LaIrAs [Pnma], (100) surface by an ML model of the study of adsorption in HSE06 (starting from r2SCAN's structures) -> adsorption energy of H by HSE06 -0.54 eV
LiCu5P2S8 [Pm] by ML-DFT-r2SCAN -> bulk modulus 73 GPa
TiGe2 on β-Ga2O3(010) by ML-DFT-r2SCAN -> interface energy -0.02 J/m²
Pt3Sn(111)/monolayer phosphorene by ML-r2SCAN+rVV10 -> unrelaxed work of separation 2.09 J/m²
a-Ge0.49Al0.28Ca0.23O1.63 by ML-r2SCAN with HSE06's shift (remark: a learned potential made the glass; this method failed a lab check) -> estimated Tauc gap 4.69 eV
amorphous Si57Al43 oxynitride with 20% N by ML-r2SCAN+rVV10 (remark: a learned potential made the glass) -> formation energy -2.61 eV/atom
rhombohedral CeZr6P9 [R-3], (0001) surface plane by ML-DFT-PBEsol -> work function 2.95 eV
BMnO3 [P21/m] by ML-r2SCAN+U -> bulk modulus 132 GPa
tetragonal YNbO4 [I4_1/amd], at 300 K by ML-DFT-r2SCAN -> isotopically pure lattice thermal conductivity 7.0 W/(m K)
a-Ge0.51Te0.4S0.05As0.04 by an ML model of a learned potential -> density 5.19 g/cm³
AlSb–In0.125Al0.625Ga0.25As0.5Sb0.5 heterointerface, coherently strained to (110)-oriented InP by ML-HSE06 + SOC (remark: this method failed a lab check) -> electron barrier from the first layer into the second 0.22 eV
triclinic Rb2Li2SnO4 [P-1], (10-1) surface plane by ML-DFT-r2SCAN -> surface energy 0.44 J/m2
cubic Sr2Bi2O2S3 [I-43d] by ML-DFT-HSE06 -> estimated band gap 2.52 eV
β-W, dilute solid solution of lanthanum by ML-DFT-r2SCAN -> heat of solution from its element 5.23 eV
orthorhombic Tl2ZnO2 [Ibam], (010) surface plane by ML-DFT-r2SCAN -> surface energy 0.09 J/m2
CdSn6Te8 [R-3], (10-11) surface by ML-BEEF-vdW, on RPBE's structures -> adsorption energy of H by BEEF-vdW 0.22 eV
KCl(100)/RuAs2(010) by ML-r2SCAN+rVV10 with HSE06 band edges -> valence offset (film less substrate) -2.07 eV
In0.4375Ga0.5625As0.75P0.25–Al0.5In0.5P heterointerface, coherently strained to (110)-oriented MgTe by ML-HSE06 + SOC (remark: this method failed a lab check) -> electron barrier from the first layer into the second 0.60 eV
MoB/AlGaAs2(001) interface by ML-r2SCAN with HSE06 band edges (remark: this method failed a lab check) -> electron barrier 0.99 eV
monoclinic RbCr5O8 [C2/m] by ML-r2SCAN+U -> mean electron mass 5.4 m_e
tetragonal FeAgAl2 [P4/mmm], interchange of one Al atom and one Fe atom, charge: 0 by ML-DFT-r2SCAN -> energy to exchange two nearby atoms 1.24 eV
GaP/In0.5625Ga0.4375P on Al0.375Ga0.625As0.75P0.25(110) by ML-HSE06 + SOC (remark: this method failed a lab check) -> electron barrier from the first layer into the second -0.03 eV
monoclinic Pr2SbO5F [P2_1/c] by ML-DFT-r2SCAN (remark: without LO-TO splitting) -> top optical phonon 729 cm-1
BaNd2Y2O7 [I4/mmm], (001) surface by ML-r2SCAN+rVV10 (remark: 4f levels left out) -> ionization energy 4.53 eV